Learned estimates of DFT results for real and hypothetical materials:

Within ML-DFT (r2SCAN), La3Ba3Zn2Au in P-62m is found to have an elastic constant (C33) of 38 GPa.

Within ML-r²SCAN+U, tetragonal AgMo₄O₈ in No. 87 is found to have an elastic constant (C33) of 331 GPa.

trigonal CsAu₂In₃ in No. 164 was studied in ML-DFT (r2SCAN), where its elastic constant (C33) equals 42 GPa.

Within ML-DFT (r2SCAN), triclinic Nb₄Rh₅Ir in No. 2 is found to have an elastic constant (C33) of 393 GPa.

monoclinic HfSeO₃ in No. 14 was studied in ML-r²SCAN+U, where its elastic constant (C33) equals 183 GPa.

Within ML-DFT (r2SCAN), orthorhombic La₈Co₅Pd₁₅Pt in No. 44 is found to have an elastic constant (C33) of 159 GPa.

hexagonal DyCd₂ in No. 191 was studied in ML-DFT (r2SCAN), where its elastic constant (C33) equals 70 GPa.

Zr3Nb9Ni32Ge4 in Pmmn was studied in ML-DFT (r2SCAN), where its elastic constant (C33) equals 335 GPa.

Within ML-DFT (r2SCAN), tetragonal TaLa₄Zn₅ in No. 123 is found to have an elastic constant (C33) of 89 GPa.

Within ML-DFT (r2SCAN), tetragonal ZrSiCo₂ in No. 123 is found to have an elastic constant (C33) of 279 GPa.

Within ML-DFT (r2SCAN), orthorhombic Zr₆MoFe₅ in No. 62 is found to have an elastic constant (C33) of 176 GPa.

orthorhombic YMoRh₂ in No. 25 was studied in ML-DFT (r2SCAN), where its elastic constant (C33) equals 254 GPa.

Within ML-r²SCAN+rVV10, Rb4As2S5 in Cc is found to have an elastic constant (C33) of 26 GPa.

monoclinic Hf₄Nb₄ZnIn₇Ni₄ in No. 12 was studied in ML-DFT (r2SCAN), where its elastic constant (C33) equals 211 GPa.

Within ML-r²SCAN+rVV10, triclinic C₈H₁₀N₄MgO₆S₂ in No. 2 is found to have an elastic constant (C33) of 52 GPa.

orthorhombic Ni₂RhSi₆ in No. 65 was studied in ML-DFT (r2SCAN), where its elastic constant (C33) equals 287 GPa.